Neural-network predictions for known or invented materials:

| Formula | Symmetry | System | Method | Remark | Result |
|---|---|---|---|---|---|
| Au1 Ge1 In1 Te4 | I-4 | - | ML-HSE06 with spin-orbit coupling | - | estimated band-gap energy 0.78 eV |
| Hf7 O16 Ru1 | P1 | Hf_Ru + Ru_Hf antisite pair, charge: 0 | ML-DFT (r2SCAN) | - | swap energy ΔE_swap for two nearby atoms -0.02 eV |
| Cs4 H12 Sr1 Zn3 | R-3m | - | ML-DFT (r2SCAN) | - | m_h 1.49 m0 |
| Al7 Ga7 In5 | Cm | - | ML-DFT (r2SCAN) | - | estimated band-gap energy 0.00 eV |
| K1 Mn1 O7 P2 | P2_1/c | - | ML-r2SCAN+U | - | electron band mass 3.6 m0 |
| Be3 Po2 Te4 Zn3 | C2 | - | ML-DFT (r2SCAN) | - | ε_inf 8.1 |
| NdPt2(110) (Fd-3m) grown on CaS(100) (Fm-3m) | - | - | ML-r2SCAN+rVV10 | this method failed a lab check | work of interfacial separation 1.21 J m-2 |
| ordered HgIn0.5Ga0.5 | I-42d | - | ML-DFT (r2SCAN) | - | room-temperature resistivity 42.9 μΩ cm |
| Ba7 S1 Se5 | Cmcm | - | ML-DFT (r2SCAN) | - | formation energy from the elements -2.18 eV atom⁻¹ |
| K3NaZn2Si2 | Pm | - | ML-DFT (r2SCAN) | - | m_h 1.15 m0 |
| Hf4 N3 Zn1 | P6_3/mmc | neutral zinc-site vacancy (V_Zn), Zn-rich | ML-DFT (r2SCAN) | - | formation enthalpy 2.18 eV |
| Ag3 Ir5 Li1 V1 | R32 | - | ML-DFT-PBEsol | - | room-temperature resistivity 16.8 μΩ cm |
| ZrRh3/F-terminated diamond(001) interface | - | - | ML-DFT (r2SCAN) | - | interfacial energy γ -2.05 J m-2 |
| Ba3 Mg7 Pt4 | P-62m | - | ML-DFT (r2SCAN) | - | rigidity modulus 19.8 GPa |
| interface between Zr3Y and a-SiO2 | - | - | ML-DFT (r2SCAN) | a learned potential made the glass; this method failed a lab check | effective workfunction Φ_eff 3.35 eV |
| Hf2 Nb2 O12 Sr3 | C2/m | - | ML-hybrid DFT (HSE06) | - | estimated band-gap energy 4.05 eV |
| amorphous B40Si31Zr29 oxide | - | - | ML-r2SCAN+rVV10 | a learned potential made the glass | modulus of elasticity 63 GPa |
| In0.6875Ga0.3125P/In0.125Al0.8125Ga0.0625As0.625P0.25Sb0.125 on GaAs(001) | - | - | ML-HSE06+SOC | this method failed a lab check | valence band offset of In0.6875Ga0.3125P with respect to In0.125Al0.8125Ga0.0625As0.625P0.25Sb0.125 -0.18 eV |
| LiBeP | R3m | Se on P's site | ML-hybrid DFT (HSE06) | further charges may be stable | transition level ε(+1/0) measured from the VBM 1.89 eV |
| GaAsSb (75% Sb)/InP, strained to GaAs (001) | - | - | ML-HSE06+SOC | this method failed a lab check | conduction band offset of InP with respect to GaAs0.25Sb0.75 -0.31 eV |
| In0.375Ga0.625As0.3125P0.6875/MgSe0.875Te0.125 on InP(001) | - | - | ML-HSE06+SOC | this method failed a lab check | valence band offset of In0.375Ga0.625As0.3125P0.6875 with respect to MgSe0.875Te0.125 1.18 eV |
| Cu1 O2 Sc1 Sr1 Te1 | Cmcm | yttrium-for-strontium substitution (Y_Sr), at the chemical potential limit most favorable to the defect | ML-r2SCAN with HSE06 band edges | further charges may be stable | formation energy (E_F = E_g/2) 1.64 eV |
| At6 Ca4 P1 S1 | P-3 | - | ML-r2SCAN+rVV10 | - | formation energy from the elements -1.47 eV atom⁻¹ |
| LaAlO3/BiGaO3, strained to AgSbO3 (001) | - | - | an ML model of a dielectric-dependent hybrid+SOC | this method failed a lab check | valence band offset of LaAlO3 with respect to BiGaO3 -0.94 eV |